Surrogate-model predictions

At the surrogate hybrid DFT (HSE06) level, the Al_Hf–Nᵢ pair in monoclinic HfO₂ (remark: shallow levels aren't counted) shows an E(0/2-) - E_VBM of 3.07 eV.